Estimates, from a fitted model

// TaSiP₂O₉: ML-estimated atomic volume Ω is 12.8 Å³

A: Sc5As3 has an ML-estimated energy of formation of -1.2 eV/atom.

AgZn₁₂PSe₁₂S₃ (RT): ML-estimated refractive index n = 2.50

Take the ML-estimated hardness of Cu4Au3 to be 5.2 GPa.